Source of all values: a machine-learned model estimating the named method's output, not calculations or measurements. Some random noise has been added.

ML-predicted r2SCAN segregation energy per dopant atom for the amorphous Sc0.8Y0.2O1.5/Si(001) interface with an interstitial Ru atom (remark: an idealized interface; a learned potential made the glass): -0.3 eV.
When the Rh(001)/delafossite-type PtCoO2(01-12) junction incorporating S at a dose of 2.3e14 cm^-2 (remark: this method has passed no lab check, and failed one on pairs that react) is treated with ML-predicted r2SCAN+rVV10, the film-substrate work of separation (including relaxation, with the impurity remaining on the surface where it is more stable) is about 2.13 J/m².
The ML-predicted HSE06 functional places the incremental interstitial binding energy for the complex formed when the vanadium interstitial joins a complex of one vacancy and two In on adjoining lattice sites in Si (Fd-3m) (remark: all defects neutral) at about 1.32 eV.
Checked the ML-predicted r2SCAN+rVV10 relaxed work of separation for Al-ended 211 MAX-type Nb2AlC(0001) coated with Bi(0001), with a sheet density of 1.3e15 Cl atoms per cm² at the boundary (remark: this method has passed no lab check, and failed one on pairs that react) and got 0.5 J/m².
With ML-predicted HSE06, the binding energy (energy released when two neutral defects form a neutral pair) for the Nb interstitial and interstitial Na in adjacent positions in the WSe2 (P63/mmc) lattice is about 0.7 eV.
With exchange and correlation described by ML-predicted r2SCAN, the minimum segregation energy (interface minus semiconductor interior, at the most favourable site) for substitutional S at the Si(110) face beneath a layer of Pt2Si (ThH2 type) (remark: an idealized interface) is -1.59 eV.
With ML-predicted HSE06, the binding energy of the added interstitial for silicon containing the Ni interstitial attached to a vacant site bordered by two Be in substitutional positions (remark: all defects neutral) is 2.30 eV.
Checked the ML-predicted r2SCAN energy of segregation (dopant at the optimal interface site minus dopant in the semiconductor) for the Pt_i defect at the boundary between Ge(111) and a film of PtSi (remark: an idealized interface) and got -1.6 eV.
The value we adopt for the ML-predicted r2SCAN+rVV10 relaxed film-substrate work of separation of K(110) deposited over 1.4e15 Zr atoms per square centimetre on MoC(10-11) (tungsten carbide structure) (remark: this method has passed no lab check, and failed one on pairs that react) is about 0.9 J/m2.
With the ML-predicted r2SCAN functional, the work of separation (relaxed, with the impurity staying on whichever surface gives the lower energy) for Sn(100) on HfSi(210) (FeB structure) with 12.2 atoms of C per square nanometre where the two meet (remark: not checked against measurements) works out to 0.30 J/m².
Turning to an interstitial Co atom held at a dopant-vacancy complex of composition Te3V in Si (Fd-3m), the ML-predicted HSE06 neutral-interstitial binding energy amounts to about 1.7 eV.
With ML-predicted r2SCAN, the relaxed separation energy per unit area for Bi(0001) bonded to BaO-ended BaTiO3(001) (cubic perovskite structure) with Cl at 1 monolayer coverage in between (remark: not checked against measurements) is 0.8 J/m².
Method: ML-predicted r2SCAN; property: work of separation; structure: Cu(111) bonded to tetragonal zirconia-type ZrO2(101) with an amount of Zr equivalent to 0.67 ML in between (remark: not checked against measurements); value: 2.46 J/m2.
The segregation energy per atom (most stable interface position minus a position inside the semiconductor) for substitutional C at the boundary between SiGe(110) and a film of Zr2Si (remark: an idealized interface), according to ML-predicted r2SCAN, is -1.86 eV.
For interstitial Cr in the first coordination shell of substitutional Ag on the Si site in Si (Fd-3m), ML-predicted HSE06 gives the neutral-pair binding energy (positive when the pair is more stable than its separate neutral parts) as about 2.0 eV.
In the ML-predicted r2SCAN description of one P atom in place of a host Si atom at the SiGe(001) face beneath a layer of TiGe2 (remark: an idealized interface), the segregation energy (final minus initial energy as the dopant leaves the semiconductor interior for the best interface site) is about -1.02 eV.
This section concerns Si (Fd-3m) with Cl occupying one Si site sitting right next to Sc on the Si sublattice, whose defect binding energy (pair and separate parts all uncharged, positive means bound) in ML-predicted HSE06 is 3.15 eV.
